Please note that all values here are machine-learned estimates of the indicated method's results, not actual calculations or measurements. Some random noise has been added.

Method: ML-r2SCAN; property: best-site segregation energy (interface minus semiconductor interior); structure: NiSi2 on Si(110) with an interstitial Zn atom at the interface (remark: an idealized interface); value: -1.55 eV.
For the interfacial segregation energy for interstitial Al at the interface between PdSi and Si(110) (remark: an idealized interface), the ML-r2SCAN value is -2.19 eV.
Property: dopant segregation energy (positive if the dopant prefers the semiconductor interior to every interface site); system: TiGe2 on Ge(111) with an interstitial H atom at the interface (remark: an idealized interface); ML-r2SCAN value: -1.3 eV.
If you need the segregation energy per dopant atom for a substitutional Ge atom at the Lu/Si(001) interface (remark: an idealized interface), ML-r2SCAN gives about -0.1 eV.
With ML-r2SCAN, the segregation energy per dopant atom for ZrGe2 on SiGe(110) with an interstitial C atom at the interface (remark: an idealized interface) is about -2.09 eV.
Question: For Co at an interstitial site at the interface between Sn (white tin) and Si(110) (remark: an idealized interface), what is the segregation energy (dopant energy at the best interface site minus that inside the semiconductor) in ML-r2SCAN? Answer: about -1.7 eV.
With ML-r2SCAN, the best-site segregation energy (interface minus semiconductor interior) for Ti2Cu3 (relaxed from COD 1525232) on Si(110) with Se substituting for Si at the interface (remark: an idealized interface) is about -2.5 eV.
The ML-r2SCAN prediction for the solute segregation energy (energy with the dopant at its preferred interface site less that with it in the semiconductor) of one Bi atom in place of a host Si atom where V3Ge meets Si(110) (remark: an idealized interface) is about -1.18 eV.
ML-r2SCAN | one Ta atom in an interstitial position at the amorphous HfSiO4/Si(001) interface (remark: an idealized interface; a learned potential made the glass) | segregation energy (negative when the best interface site is more stable than a site inside the semiconductor) | 0.70 eV
In the case of O at an interstitial site at the plane of contact between NbN (rock salt) and Si(001) (remark: an idealized interface), the interface segregation energy (lowest-energy interface site minus semiconductor bulk site) from ML-r2SCAN is -0.95 eV.
When Ga on a host lattice site in the interfacial region of NbSi2/Ge(110) (remark: an idealized interface) is treated with ML-r2SCAN, the interface segregation energy (lowest-energy interface site minus semiconductor bulk site) is -0.02 eV.
Method: ML-r2SCAN; property: dopant segregation energy (best interface site relative to the semiconductor interior, negative if the interface is preferred); structure: an interstitial Nb atom located at the Si(001)/amorphous Al2Ti2O7 boundary (remark: an idealized interface; a learned potential made the glass); value: -0.3 eV.
At the ML-r2SCAN level, the bulk-to-interface transfer energy (dopant energy at the best interface site minus that in the semiconductor) for interstitial Pd at the interface between amorphous Al0.9Mg0.1O1.45 and SiGe(001) (remark: an idealized interface; a learned potential made the glass) is -0.27 eV.
For a system consisting of the VGe2/Si(110) interface with F at an interstitial site (remark: an idealized interface), the ML-r2SCAN minimum segregation energy (interface minus semiconductor interior, at the most favourable site) is -1.2 eV.
